Estimated by a model fitted to DFT

When YPt₃(110) on Zr(0001) is calculated with surrogate r²SCAN+rVV10, the work of interfacial separation is 5.62 J/m².
When CoAl(110) on CrB(021) is calculated with surrogate r²SCAN+rVV10, the work of interfacial separation is 4.94 J/m².
We ran surrogate r²SCAN+rVV10 on TiO₂(100) [P4₂/mnm] on RbSmSe₂(101̄4) and found that its work of interfacial separation is 0.69 J/m².
We ran surrogate r²SCAN+rVV10 on PbS(100) on AuI(001) and found that its work of interfacial separation is 0.26 J/m².
We ran surrogate r²SCAN+rVV10 on Nb₅Ge₃(101) on ZrH₂(101) and found that its work of interfacial separation is 2.58 J/m².
When Pt(100) on CsCl(100) is calculated with surrogate r²SCAN+rVV10 (remark: this method failed a lab check: work of separation), the work of interfacial separation is 0.82 J/m².
We ran surrogate r²SCAN+rVV10 on Pm-3m HoHg(100) on P63/mmc Ti3AlC2(0001) and found that its work of interfacial separation is 3.3 J/m².
We ran surrogate r²SCAN+rVV10 on TaN-ended Ta₂N(101̄1) with a Ga(010) overlayer (remark: this method has passed no lab check, and failed one on pairs that react) and found that its work of separation (WoS) is 2.31 J/m².
We ran surrogate r²SCAN+rVV10 on TaN(112̄0) [P6̄m2] on Ho(101̄0) and found that its work of interfacial separation is 3.41 J/m².
When Ta₂N(0001) on BaSi₂O₅(100) is calculated with surrogate r²SCAN+rVV10 (remark: this method failed a lab check: work of separation), the work of interfacial separation is 0.31 J/m².
When SrSnO₃(001) with a Fe(110) overlayer is calculated with surrogate r²SCAN+rVV10 (remark: this method failed a lab check: a work of adhesion's change between two substrates), the work of separation (WoS) is 2.5 J/m².
When NdMg₂(111) on RbO(001) is calculated with surrogate r²SCAN+rVV10 (remark: this method failed a lab check: work of separation), the work of interfacial separation is 0.27 J/m².
When TaC(100) on CaO₂H₂(0001) is calculated with surrogate r²SCAN+rVV10 (remark: this method failed a lab check: work of separation), the work of interfacial separation is 0.51 J/m².
When Pnma SrZrO3(101) on Cmcm Sr3Sn2O7(100) is calculated with surrogate r²SCAN+rVV10, the work of interfacial separation is 2.71 J/m².
When TaB(111) on RbLuO₂(101̄4) is calculated with surrogate r²SCAN+rVV10 (remark: this method failed a lab check: work of separation), the work of interfacial separation is 1.2 J/m².
When Fm-3m Yb(100) on P63mc MoN(10-10) is calculated with surrogate r²SCAN+rVV10, the work of interfacial separation is 2.37 J/m².
We ran surrogate r²SCAN+rVV10 on NbTe₄(100) on Co₂MnSi(110) and found that its work of interfacial separation is 1.38 J/m².
We ran surrogate r²SCAN+rVV10 on Ti₅Si₄(001) on ZrN(100) and found that its work of interfacial separation is 2.76 J/m².
When R-3m LiPb(10-11) on P42/mnm TaO2(100) is calculated with surrogate r²SCAN+rVV10, the work of interfacial separation is 1.26 J/m².
When ScPd₃(110) on ZnGeAs₂(110) is calculated with surrogate r²SCAN+rVV10 (remark: this method failed a lab check: work of separation), the work of interfacial separation is 2.48 J/m².
When Fm-3m SrO(100) on Fm-3m K2SnCl6(100) is calculated with surrogate r²SCAN+rVV10, the work of interfacial separation is 0.29 J/m².
When Sr₂Ru₃O₁₀(101̄) on Ga₂AsP(100) [zincblende (110)] is calculated with surrogate r²SCAN+rVV10 (remark: this method failed a lab check: work of separation), the work of interfacial separation is 2.19 J/m².
We ran surrogate r²SCAN+rVV10 on TaSb₂(201̄) on Cu(110) and found that its work of interfacial separation is 2.2 J/m².
We ran surrogate r²SCAN+rVV10 on MoP(101̄0) on Pr₂O₂S(011̄1) (remark: this method failed a lab check: work of separation) and found that its work of interfacial separation is 0.89 J/m².